Surrogate-model predictions

monoclinic HfO2 in P21/c, La_Hf-O_i complex by ML-estimated HSE06 (remark: shallow levels aren't counted) → position of the +2/+1 level above the VBM 0.45 eV